Estimates, from a fitted model

Slide 4: K3CsBeSb2 at a glance
ML-estimated band gap: 1.0 eV
# room-temperature ML-estimated Debye temperature for LaB5.1Si0.9
value = '709 K'